Surrogate-model predictions for possibly hypothetical materials.

According to ML-r2SCAN+rVV10, the (130) surface of Y6BiP4 [Cmcm] has a work function of 3.37 eV.
At the ML-PBEsol level, the MgPtZr (10-12) surface [No. 194] shows a work function of 3.88 eV.
At the ML-r²SCAN level, the (001) surface of TlCu6S4 [I4/mmm] shows a work function of 3.90 eV.
At the ML-r²SCAN level, the (110) surface of ScPt2Au [Fm-3m] shows a work function of 4.53 eV.